{"compound": "Al0.5Ga0.5As/ZnS0.6875Te0.3125 on InP(110)", "method": "ML-HSE06 with spin–orbit coupling", "remark": "this method failed a lab check", "VBO (first layer − the second layer) [eV]": 0.33}
{"compound": "La₁₆Ir₁₅AsO₄₈", "space_group": "P1, triclinic", "method": "ML-r2SCAN", "ion-clamped dielectric constant (r²SCAN)": 7.75}
{"compound": "TiBP glass (atomic ratio Ti:B:P = 68:8:24)", "method": "ML-r2SCAN", "remark": "a learned potential made the glass; the modulus is about 15% above a fully relaxed glass's", "Young's modulus E [GPa]": 156}
{"compound": "Ca3RhO6", "space_group": "R-3", "method": "ML-r2SCAN", "electronic dielectric constant": 6.73}
{"compound": "SrCaN", "space_group": "C2/m", "system": "(101) surface", "method": "ML-r2SCAN", "γ_surf [J/m2]": 0.48}
{"compound": "ScFe₂B", "space_group": "I4/mmm, tetragonal", "method": "ML-r2SCAN", "compression modulus [GPa]": 136}
{"compound": "Hf3Si2S", "space_group": "Pmmn", "system": "(001) surface", "method": "ML-r2SCAN", "vacuum work function [eV]": 3.76}
{"compound": "Zr3Ti on amorphous HfO2", "method": "ML-r2SCAN", "remark": "a learned potential made the glass", "unrelaxed work of separation [J/m2]": 3.86}
{"compound": "Y₅Sb₃", "space_group": "P4/nmm, tetragonal", "method": "ML-PBEsol", "electrical resistivity at 300 K [μΩ cm]": 47}
{"compound": "BaCaMnS₃", "space_group": "Pnma, orthorhombic", "method": "ML-r2SCAN", "me* [m_0]": 0.73}
{"compound": "(100)-oriented Ge₃O₃N₂ surface", "space_group": "Pbam, orthorhombic", "system": "from the bulk band edges", "method": "ML-r2SCAN+rVV10", "VBM depth below vacuum [eV]": 7.49}
{"compound": "MgSiP", "space_group": "R-3m", "method": "ML-r2SCAN", "ΔEf [eV per atom]": -0.38}
{"compound": "CuZnBeGe₄BBa₈", "space_group": "Pmn2₁, orthorhombic", "method": "ML-HSE06", "predicted electronic band gap [eV]": 0.24}
{"compound": "(010)-oriented MgSn(AsO₄)₂ surface", "space_group": "C2/m, monoclinic", "system": "from the bulk band edges", "method": "ML-HSE06", "VBM depth below vacuum [eV]": 9.43}
{"compound": "La₆MgTe₈", "space_group": "Pm, monoclinic", "method": "ML-r2SCAN", "compression modulus [GPa]": 46.8}
{"compound": "LiSrVF₆", "space_group": "P-31c, trigonal", "method": "ML-HSE06", "ΔEf [eV per atom]": -3.53}
{"compound": "Cs₂TlInO₄", "space_group": "I-4, tetragonal", "method": "ML-r2SCAN", "electronic dielectric constant": 4.03}
{"compound": "MoTe2", "space_group": "P63/mmc", "system": "Ni on Mo's site", "method": "ML-r2SCAN+rVV10 with HSE06 band edges", "remark": "further charges may be stable", "(+/0) defect level above the top of the valence band [eV]": 0.30}
{"compound": "PbV₂O₇", "space_group": "Pa-3, cubic", "method": "ML-r2SCAN", "static dielectric constant ε0": 11.8}
{"compound": "Mg₂HgO₃", "space_group": "Fdd2, orthorhombic", "method": "ML-HSE06", "predicted electronic band gap [eV]": 2.07}
{"compound": "ScSi₃", "space_group": "Pm-3m, cubic", "method": "ML-r2SCAN", "electrical resistivity at 300 K [μΩ cm]": 11.6}
{"compound": "CoNb4Se8", "space_group": "P63/mmc", "system": "(0001) surface", "method": "ML-RPBE", "*CO adsorption energy ΔE from RPBE [eV]": -1.24}
{"compound": "calcium zinc oxysulfide", "space_group": "P6₃mc, hexagonal", "method": "ML-HSE06", "predicted electronic band gap [eV]": 4.06}
{"compound": "NaCaBiMoO₆", "space_group": "P2₁, monoclinic", "method": "ML-r2SCAN0", "predicted electronic band gap [eV]": 4.75}